Estimated by a model fitted to DFT

Compound & Symmetry & System & Theory & Result \\
\hline
w-AlN & - & Se replacing a N atom next to a Ti_Al substitution & surrogate HSE06 & energy gain upon Se_N(+1) + Ti_Al(0) → Se_N–Ti_Al(+1) 0.47 eV \\
hafnon, HfSiO4 & - & Sc_Hf-V_Hf complex & estimated HSE06 & binding energy, neutral complex from neutral partners 0.86 eV \\
monoclinic ZrO2 & - & Ag on Zr's site next to Zn on Zr's site & surrogate HSE06 & binding energy (positive if they attract) (between neutral defects) 1.02 eV \\
diamond & - & Be in place of one C atom paired with a K_i interstitial & surrogate HSE06 & binding energy of the pair in charge state +1 2.2 eV \\
θ-Al2O3 & - & Ag_Al-Si_O pair & ML-predicted HSE06 & complex binding energy, Ag_Al(-1) + Si_O(+2) → Ag_Al–Si_O(+1) 4.2 eV \\
wurtzite BeO & - & C atom occupying an O site next to Mg in place of one Be atom & estimated HSE06 & neutral complex dissociation energy 0.45 eV \\
zinc-blende ZnSe & - & Sn_Zn-Mn_i pair & estimated HSE06 & binding energy with pair and constituents neutral 0.56 eV \\
crystalline InGaZnO4, with Ga and Zn ordered in rows & - & complex of As in place of one Ga atom and Ga replacing an O atom & estimated HSE06 & pair binding energy at total charge +2 1.07 eV \\
B4 ZnO & - & B_Zn substitution paired with Sn in place of one Zn atom & ML-HSE06 & binding energy (positive if they attract) (Fermi level at mid-gap) -0.62 eV \\
HfZrO4 & Pc & Li_Hf-N_O complex, an ordered alloy & ML-HSE06 & equilibrium binding energy at the conduction band's bottom -0.8 eV \\
α-Ge & - & extra, interstitial Cl atom beside Zn in place of one Ge atom & ML-HSE06 & binding energy (positive if they attract) (Fermi level at the valence band's top) 1.03 eV \\
zinc-blende CdTe & F-43m & Ge on Cd's site next to a vacancy of Cd & estimated HSE06 & binding energy (positive if they attract) (Ge_Cd(+2) + v_Cd(-2) → Ge_Cd–v_Cd(0)) 1.22 eV \\